Machine-learning estimates, not calculations

{"compound": "Fm-3m ZrN(100) on F-43m ErAuSn(110)", "method": "ML-estimated r²SCAN+rVV10", "remark": "this method failed a lab check: work of separation", "interface separation energy [J/m^2]": 1.9}
{"compound": "K3Bi(10-10) (P63/mmc)/Mg2Sn(111) (Fm-3m) junction", "method": "ML-estimated r²SCAN+rVV10", "interface separation energy [J/m^2]": 0.5}
{"compound": "Cmcm ZrSi2(010) on P6/mmm HfB2(11-20)", "method": "ML-estimated r²SCAN+rVV10", "interface separation energy [J/m^2]": 4.3}
{"compound": "Ca2Ge(100) (Pnma)/Al4C3(0001) (R-3m) junction", "method": "ML-estimated r²SCAN+rVV10", "interface separation energy [J/m^2]": 0.7}
{"compound": "I4/mmm HfH2(112) on I4/mcm W5Si3(110)", "method": "ML-estimated r²SCAN+rVV10", "interface separation energy [J/m^2]": 3.1}
{"compound": "Y3Ge5(011) (Fdd2)/ZrIr3(100) (Pm-3m) junction", "method": "ML-estimated r²SCAN+rVV10", "interface separation energy [J/m^2]": 4.6}
{"compound": "Fm-3m Na2O(111) on P-3m1 SrMg2As2(0001)", "method": "ML-estimated r²SCAN+rVV10", "interface separation energy [J/m^2]": 0.8}
{"compound": "HoTl(110) (Pm-3m)/LiTa3O8(110) (C2/c) junction", "method": "ML-estimated r²SCAN+rVV10", "remark": "this method failed a lab check: work of separation", "interface separation energy [J/m^2]": 1.9}
{"compound": "Sb(0001) (R-3m)/AuI(001) (P42/ncm) junction", "method": "ML-estimated r²SCAN+rVV10", "remark": "this method failed a lab check: work of separation", "interface separation energy [J/m^2]": 0.2}
{"compound": "Na(110) (Im-3m)/TiGa3(112) (I4/mmm) junction", "method": "ML-estimated r²SCAN+rVV10", "interface separation energy [J/m^2]": 1.1}
{"compound": "V3Sb(110) (Pm-3n)/KI(110) (Fm-3m) junction", "method": "ML-estimated r²SCAN+rVV10", "remark": "this method failed a lab check: work of separation", "interface separation energy [J/m^2]": 0.9}
{"compound": "PdCu3(100) (Pm-3m)/ZnAl2Te4(100) (I-4) junction", "method": "ML-estimated r²SCAN+rVV10", "remark": "this method failed a lab check: work of separation", "interface separation energy [J/m^2]": 1.1}
{"compound": "La2O2Te(101) (I4/mmm)/La2O3(0001) (P-3m1) junction", "method": "ML-estimated r²SCAN+rVV10", "interface separation energy [J/m^2]": 0.7}
{"compound": "HoHg(110) (Pm-3m)/YB2(10-11) (P6/mmm) junction", "method": "ML-estimated r²SCAN+rVV10", "interface separation energy [J/m^2]": 2.2}
{"compound": "Zr2InN(0001) (P63/mmc)/SrTiO3(100) (Pm-3m) junction", "method": "ML-estimated r²SCAN+rVV10", "remark": "this method failed a lab check: work of separation", "interface separation energy [J/m^2]": 3.1}
{"compound": "BaO-terminated BaTiO3(001) with an Ag(111) overlayer", "method": "ML-estimated r²SCAN+rVV10", "remark": "this method failed a lab check: a work of adhesion's change between two substrates", "work of interfacial separation per unit area [J/m^2]": 0.6}
{"compound": "Fd-3m Bi2Ir2O7(100) on Im-3m W(100)", "method": "ML-estimated r²SCAN+rVV10", "interface separation energy [J/m^2]": 4.6}
{"compound": "Fe(110) (Im-3m)/Bi2O2Se(103) (I4/mmm) junction", "method": "ML-estimated r²SCAN+rVV10", "remark": "this method failed a lab check: work of separation", "interface separation energy [J/m^2]": 2}
{"compound": "Ta-terminated TaB2(0001) with a Zr(0001) overlayer", "method": "ML-estimated r²SCAN+rVV10", "remark": "this method has passed no lab check, and failed one on pairs that react", "work of interfacial separation per unit area [J/m^2]": 4.8}
{"compound": "CuI(100) (F-43m)/K2HgO2(001) (I4/mmm) junction", "method": "ML-estimated r²SCAN+rVV10", "interface separation energy [J/m^2]": 0.3}
{"compound": "Mo2N(001) (I41/amd)/MoGe2(001) (Pnma) junction", "method": "ML-estimated r²SCAN+rVV10", "interface separation energy [J/m^2]": 3.3}
{"compound": "ScN(100) (Fm-3m)/B6As(0001) (R-3m) junction", "method": "ML-estimated r²SCAN+rVV10", "interface separation energy [J/m^2]": 1.8}
{"compound": "CuTe(001) (Pmmn)/RbO(011) (Immm) junction", "method": "ML-estimated r²SCAN+rVV10", "remark": "this method failed a lab check: work of separation", "interface separation energy [J/m^2]": 0.3}
{"compound": "SrPd2(100) (Fd-3m)/SrSb2O6(10-12) (P-31m) junction", "method": "ML-estimated r²SCAN+rVV10", "remark": "this method failed a lab check: work of separation", "interface separation energy [J/m^2]": 2.6}
{"compound": "LiPd(10-11) (P-6m2)/W2C(101) (Pbcn) junction", "method": "ML-estimated r²SCAN+rVV10", "interface separation energy [J/m^2]": 3.3}
{"compound": "Fm-3m Ac(110) on Pm-3m SrTiO3(110)", "method": "ML-estimated r²SCAN+rVV10", "remark": "this method failed a lab check: work of separation", "interface separation energy [J/m^2]": 1.8}
{"compound": "CoO-terminated PtCoO2(01−11) with a Zr(0001) overlayer", "method": "ML-estimated r²SCAN+rVV10", "remark": "this method has passed no lab check, and failed one on pairs that react", "work of interfacial separation per unit area [J/m^2]": 5}
{"compound": "Al(100) (Fm-3m)/Y2Ti2O7(100) (Fd-3m) junction", "method": "ML-estimated r²SCAN+rVV10", "remark": "this method failed a lab check: work of separation", "interface separation energy [J/m^2]": 1.4}
{"compound": "CoAl(110) (Pm-3m)/Sr3As4(110) (Fdd2) junction", "method": "ML-estimated r²SCAN+rVV10", "remark": "this method failed a lab check: work of separation", "interface separation energy [J/m^2]": 1.5}
{"compound": "CoGa(110) (Pm-3m)/Bi2Al4O9(100) (Pbam) junction", "method": "ML-estimated r²SCAN+rVV10", "remark": "this method failed a lab check: work of separation", "interface separation energy [J/m^2]": 0.5}
{"compound": "Pt(100) (Fm-3m)/Mo5Si3(110) (I4/mcm) junction", "method": "ML-estimated r²SCAN+rVV10", "interface separation energy [J/m^2]": 5.2}
{"compound": "R-3m RbErS2(10-14) on Pnma BaCu2S2(001)", "method": "ML-estimated r²SCAN+rVV10", "interface separation energy [J/m^2]": 1.4}